cadmium(II) sulfide in Fm-3m, no. 225, In_Cd center by ML-HSE06 (remark: further charges may be stable) => (0/+) CTL above the VBM 1.19 eV
Ca3Ge4 in P6_3/m, no. 176, S_Ge center by ML-r²SCAN with HSE06 band edges (remark: further charges may be stable) => (0/+) CTL above the VBM 0.40 eV
La2O2(O2) in Amm2, no. 38, V_O center by ML-HSE06 (remark: further charges may be stable) => (0/+) CTL above the VBM 1.17 eV
TlTaO4 in P2/c, no. 13, Cl_O center by ML-r²SCAN with HSE06 band edges (remark: further charges may be stable) => (0/+) CTL above the VBM 3.33 eV
RuGa2 in Fddd, no. 70, vanadium dopant on a gallium site by ML-r²SCAN with HSE06 band edges (remark: further charges may be stable) => (0/+) CTL above the VBM 0.05 eV
strontium fluoride in Fm-3m, no. 225, V_F center by ML-HSE06 (remark: further charges may be stable) => (0/+) CTL above the VBM 7.48 eV
Ba2TaN3 in C2/c, no. 15, V_N center by ML-HSE06 (remark: further charges may be stable) => (0/+) CTL above the VBM 2.55 eV
Al4SnO7 in Pmn21, F on O's site by ML-r²SCAN with HSE06 band edges (remark: further charges may be stable) => (0/+) CTL above the VBM 3.78 eV
Al2GeSe5 in Pnma, interstitial Al by ML-r²SCAN with HSE06 band edges (remark: further charges may be stable) => (0/+) CTL above the VBM 1.68 eV
AgCuZnSiO4 in I-4, no. 82, Al_Zn center by ML-r²SCAN+rVV10 with HSE06 band edges (remark: further charges may be stable) => (0/+) CTL above the VBM 1.56 eV
AgCu2PSe4 in I-42m, Ba on Ag's site by ML-HSE06 (remark: further charges may be stable) => (0/+) CTL above the VBM 1.24 eV
Rb2Na14Pb3O14 in Immm, no. 71, Rb_Na center by ML-r²SCAN with HSE06 band edges (remark: further charges may be stable) => (0/+) CTL above the VBM 0.85 eV
AgCdInSe3 in Cm, no. 8, Tb_Cd center by ML-DD-RSH-CAM (remark: further charges may be stable; 4f levels left out) => (0/+) CTL above the VBM 1.05 eV
Dy2TaNbO8 in Cm, C on O's site by ML-HSE06 (remark: further charges may be stable; 4f levels left out) => (0/+) CTL above the VBM 3.14 eV
Zn3SiO5 in P4/nmm, no. 129, O_i center by ML-DD-RSH-CAM (remark: further charges may be stable) => (0/+) CTL above the VBM 2.48 eV
LaYTaNbO8 in P6_3mc, no. 186, Y_Ta center by ML-HSE06 (remark: further charges may be stable) => (0/+) CTL above the VBM 0.97 eV
MgAs2O6 in P-31m, no. 162, O_i center by ML-r²SCAN with HSE06 band edges (remark: further charges may be stable) => (0/+) CTL above the VBM 1.67 eV
Sr3TeO6 in R-3, interstitial O by ML-r²SCAN with HSE06 band edges (remark: further charges may be stable) => (0/+) CTL above the VBM 1.04 eV
Ca5Sn2As6 in Pbam, no. 55, V_As center by ML-DD-RSH-CAM (remark: further charges may be stable) => (0/+) CTL above the VBM 0.81 eV
Ag2GaAlO4 in P-3m1, no. 164, Si_Ga center by ML-DD-RSH-CAM (remark: further charges may be stable) => (0/+) CTL above the VBM 3.04 eV
Na4GeO4 in P-1, Yb on Na's site by ML-HSE06 (remark: further charges may be stable) => (0/+) CTL above the VBM 4.59 eV
NaCaSiO3(OH) in P2_1, no. 4, O_i center by ML-r²SCAN with HSE06 band edges (remark: further charges may be stable) => (0/+) CTL above the VBM 1.25 eV
Na2MgSi in P-43m, no. 215, Er_Mg center by ML-r²SCAN with HSE06 band edges (remark: further charges may be stable; 4f levels left out) => (0/+) CTL above the VBM 0.53 eV
ScCrS3 in R-3, no. 148, S_i center by ML-r²SCAN+rVV10 with HSE06 band edges (remark: further charges may be stable) => (0/+) CTL above the VBM 0.51 eV
Ag2AuCrS4 in Pbam, no. 55, Mn_Au center by ML-DD-RSH-CAM (remark: further charges may be stable) => (0/+) CTL above the VBM 0.55 eV
TaVO5 in P2_1/c, no. 14, H_i center by ML-HSE06 (remark: further charges may be stable) => (0/+) CTL above the VBM 3.06 eV
hafnium dinitrate oxide in Pnma, no. 62, La_O center by ML-HSE06 (remark: further charges may be stable) => (0/+) CTL above the VBM 3.00 eV
barium magnesium pyrophosphate in P-1, no. 2, Ba_i center by ML-r²SCAN with HSE06 band edges (remark: further charges may be stable) => (0/+) CTL above the VBM 5.24 eV
Cu2InGaO4 in P-3m1, Dy on Ga's site by ML-r²SCAN with HSE06 band edges (remark: further charges may be stable; 4f levels left out) => (0/+) CTL above the VBM 0.10 eV
CsGa3Se5 in P21/c, La on Cs's site by ML-r²SCAN with HSE06 band edges (remark: further charges may be stable) => (0/+) CTL above the VBM 2.06 eV
Tl2MoSe4 in P31m, no. 157, Se_Tl center by ML-HSE06 (remark: further charges may be stable) => (0/+) CTL above the VBM 0.67 eV
BaY2Te4 in Pnma, interstitial Ba by ML-r²SCAN+rVV10 with HSE06 band edges (remark: further charges may be stable) => (0/+) CTL above the VBM 1.36 eV